Estimates, from a fitted model

# ML-estimated mean atomic volume [Å³ per atom]; ML-estimated formation enthalpy [eV/atom]; ML-estimated shear modulus [GPa]; ML-estimated heat conductivity [W/m·K]; ML-estimated Young's modulus [GPa]
Y2Mg14B: 23.1 -0.11 25.9 27.3 65
AuBa2N: 27.8 -0.66 17.1 1.12 45.5
Li0.95Sm0.05Ag: 16.91 -0.16 14.9 62 38.9
RbZrF6: 16.90 -3.60 10.7 1.70 26.5
CaV2Cu3(HO5)2: 11.04 -1.83 39.0 2.07 103
YSiRe2N: 15.10 -0.76 96 10.3 255
H6S2C5O4: 11.15 -0.36 5.8 2.63 14.7
tetragonal HoFe2Si2 (I4/mmm): 15.14 -0.61 71 13.2 189
FePbC4O10: 11.88 -1.47 27.6 2.04 68
Sc3Zn0.1In0.9O: 17.54 -1.60 67 16.9 169
TbAlPt: 19.46 -1.15 37.5 15.5 103
Ba3Mn2Ge3O12: 15.20 -2.50 35.7 2.46 92
Rb2SnCa3F12: 15.97 -3.58 21.6 1.63 55
C2HgSH3N3Cl2: 15.40 -0.10 6.4 0.97 16.4
HoIn2Ru: 20.8 -0.48 42.1 19.1 112
SbGe3Pd2: 18.48 -0.35 38.6 16.6 108
Ba4Ge3RhO12: 16.06 -2.46 34.6 1.66 92
orthorhombic KAsO2F2 (Pnma): 15.87 -2.14 12.3 1.58 30.6
LiCa2Ta3O10: 12.46 -3.14 71 1.70 179
Y3Mn6SnPd8: 17.52 -0.64 43.2 11.5 118
AgFeMo2O8: 13.68 -1.69 28.5 1.57 77
CoTa1.82Nb0.18O6: 11.38 -2.69 88 2.90 227
AsTeCl3F6: 20.3 -1.62 6.2 0.80 15.7
SrBe2Sb2: 23.3 -0.46 32.0 6.7 77
CoHgOCl: 18.12 -0.89 17.9 2.25 47.1
ScBr3C8: 20.7 -0.12 9.3 5.4 23.4
cubic Cr3Bi7BrO13 (F-43c): 15.51 -1.55 36.2 1.16 88
YCoSn: 20.3 -0.57 49.5 2.85 127
Na3Ge15TeAs: 22.8 -0.13 23.6 4.77 60
Ni4AgP3O12: 10.67 -1.93 59 3.39 151
Ba3Na2V2Cl4O7: 19.43 -2.72 19.2 1.60 48.6
CuP2Ca2O8: 13.00 -2.76 32.3 3.34 85